ML estimates for materials that may not exist.

Al on the Mg site (Al_Mg) in ZnAl3Mg2P3Se3 (R3m, no. 160) (in the growth that favours it most) was studied in ML-r2SCAN with HSE06 band edges (remark: further charges may be stable), where its formation energy with the Fermi level at midgap equals -0.41 eV.
Within ML-r2SCAN with HSE06 band edges, Mg-site Li (Li_Mg) in Be2MgS3 (Cc, no. 9) (in the growth that favours it most) (remark: further charges may be stable) is found to have a formation energy with the Fermi level at midgap of -0.22 eV.